Estimated by a model fitted to DFT

ML-estimated HSE predicts that Re on the Hf site adjacent to an interstitial Be atom in monoclinic hafnia [P21/c] (remark: shallow levels aren't counted) has a (0/-) CTL above the VBM of 4.66 eV.